Surrogate-model predictions

1. Fm-3m BaO(100) on P63/mmc BaAgSb(11-20): ML-r2SCAN+rVV10 with HSE06 band edges valence band lineup (BaO measured from BaAgSb) -2.51 eV
2. SrP (10-10) (P-62m)/TiO2 (100) (P4_2/mnm) interface: ML-r2SCAN+rVV10 with HSE06 band edges valence band lineup (SrP measured from TiO2) 2.65 eV
3. Pmc21 InGaN2(100) [wurtzite (11-20)] on Imma Zn2SnO4(101) [spinel (111)]: ML-r2SCAN+rVV10 with HSE06 band edges valence band lineup (InGaN2 measured from Zn2SnO4) 1.69 eV
4. ZnTe (110) (F-43m)/BaAgP (0001) (P6_3/mmc) interface: ML-r2SCAN+rVV10 with HSE06 band edges valence band lineup (ZnTe measured from BaAgP) -1.85 eV
5. HgI2 (001) (P4_2/nmc)/CaS (100) (Fm-3m) interface: ML-r2SCAN+rVV10 with HSE06 band edges valence band lineup (HgI2 measured from CaS) -0.75 eV
6. Sr2Si (001) (Pnma)/Te2SO7 (010) (Pmn2_1) interface: ML-r2SCAN+rVV10 with HSE06 band edges valence band lineup (Sr2Si measured from Te2SO7) 2.77 eV
7. R-3m Bi2Se3(0001) on Pbam Pb3O4(110): ML-r2SCAN+rVV10 with HSE06 band edges valence band lineup (Bi2Se3 measured from Pb3O4) -0.12 eV
8. Cs2S (100) (Pnma)/Si (100) (Fd-3m) interface, coincidence cell 3: ML-r2SCAN+rVV10 with HSE06 band edges valence band lineup (Cs2S measured from Si) -0.82 eV
9. Ge (110) (Fd-3m)/HgCdO2 (11-1) (C2/m) interface: ML-r2SCAN+rVV10 with HSE06 band edges valence band lineup (Ge measured from HgCdO2) 1.83 eV
10. SrHfO3 (010) (Pnma)/SrSiO3 (11-1) (C2/c) interface: ML-r2SCAN+rVV10 with HSE06 band edges valence band lineup (SrHfO3 measured from SrSiO3) 1.14 eV
11. SnSe (010) (Cmcm)/NaCl (100) (Fm-3m) interface: ML-r2SCAN+rVV10 with HSE06 band edges valence band lineup (SnSe measured from NaCl) 3.34 eV
12. LiRhO2 (0001) (R-3m)/Mg2Sn (110) (Fm-3m) interface, coincidence cell 3: ML-r2SCAN+rVV10 with HSE06 band edges valence band lineup (LiRhO2 measured from Mg2Sn) -2.25 eV
13. MgF2 (100) (P4_2/mnm)/AlInN2 (010) (Pmc2_1) [wurtzite (10-10)] interface: ML-r2SCAN+rVV10 with HSE06 band edges valence band lineup (MgF2 measured from AlInN2) -4.69 eV
14. Ta2O5 (100) (C2/c)/Ba2ZnSb2 (010) (Ibam) interface: ML-r2SCAN+rVV10 with HSE06 band edges valence band lineup (Ta2O5 measured from Ba2ZnSb2) -4.37 eV
15. NaScO2 (0001) (R-3m)/NdBO3 (011) (Pnma) interface: ML-r2SCAN+rVV10 with HSE06 band edges (remark: 4f levels left out) valence band lineup (NaScO2 measured from NdBO3) 0.71 eV
16. IrAs3 (100) (Im-3)/SrZrN2 (10-14) (R-3m) interface: ML-r2SCAN+rVV10 with HSE06 band edges valence band lineup (IrAs3 measured from SrZrN2) 1.22 eV
17. Bi2Al4O9 (010) (Pbam)/ScAlN2 (010) (Pmc2_1) [wurtzite (10-10)] interface, coincidence cell 2: ML-r2SCAN+rVV10 with HSE06 band edges valence band lineup (Bi2Al4O9 measured from ScAlN2) -1.54 eV
18. Bi2GeO5 (100) (Cmc2_1)/KGa3 (112) (I-4m2) interface: ML-r2SCAN+rVV10 with HSE06 band edges valence band lineup (Bi2GeO5 measured from KGa3) -3.22 eV
19. MgS (100) (Fm-3m)/HgCdTe2 (100) (P-4m2) [zincblende (110)] interface: ML-r2SCAN+rVV10 with HSE06 band edges valence band lineup (MgS measured from HgCdTe2) -0.91 eV
20. La2O3 (0001) (P-3m1)/GaN (111)A (F-43m) interface: ML-r2SCAN+rVV10 with HSE06 band edges valence band lineup (La2O3 measured from GaN) -1.11 eV
21. LaTaO4 (100) (P2_1/c)/MgTe (11-20) (P6_3mc) interface: ML-r2SCAN+rVV10 with HSE06 band edges valence band lineup (LaTaO4 measured from MgTe) -2.74 eV
22. Pnnm FeAs2(001) on I4/mmm Ba4As2O(101): ML-r2SCAN+rVV10 with HSE06 band edges valence band lineup (FeAs2 measured from Ba4As2O) 0.00 eV
23. PbCl2 (100) (Pnma)/SiO2 (100) (P4_12_12) interface: ML-r2SCAN+rVV10 with HSE06 band edges valence band lineup (PbCl2 measured from SiO2) 1.65 eV
24. GaSb (110) (F-43m)/ZnO (11-20) (P6_3mc) interface: ML-r2SCAN+rVV10 with HSE06 band edges valence band lineup (GaSb measured from ZnO) 2.43 eV
25. P63mc ZnO(10-10) on F-43m InP(110), fit 2: ML-r2SCAN+rVV10 with HSE06 band edges valence band lineup (ZnO measured from InP) -1.51 eV
26. NiSi3P4 (102) (I-42m)/GaSb (110) (F-43m) interface: ML-r2SCAN+rVV10 with HSE06 band edges valence band lineup (NiSi3P4 measured from GaSb) -0.14 eV
27. Ca5P3O12F (11-20) (P6_3/m)/SrO (100) (Fm-3m) interface: ML-r2SCAN+rVV10 with HSE06 band edges valence band lineup (Ca5P3O12F measured from SrO) -1.89 eV
28. GaSb (110) (F-43m)/CaAgAs (10-10) (P-62m) interface: ML-r2SCAN+rVV10 with HSE06 band edges valence band lineup (GaSb measured from CaAgAs) -0.37 eV
29. BaMg2Sb2 (0001) (P-3m1)/BaSnO3 (110) (Pm-3m) interface: ML-r2SCAN+rVV10 with HSE06 band edges valence band lineup (BaMg2Sb2 measured from BaSnO3) 2.95 eV
30. ZnFe2O4 (110) (Fd-3m)/Ag2SO4 (011) (Fddd) interface: ML-r2SCAN+rVV10 with HSE06 band edges valence band lineup (ZnFe2O4 measured from Ag2SO4) 0.22 eV
31. MgB7 (001) (Imma)/MoSe2 (0001) (P6_3/mmc) interface: ML-r2SCAN+rVV10 with HSE06 band edges valence band lineup (MgB7 measured from MoSe2) -0.25 eV
32. PbClF (001) (P4/nmm)/InSe (0001) (R3m) interface: ML-r2SCAN+rVV10 with HSE06 band edges valence band lineup (PbClF measured from InSe) -2.39 eV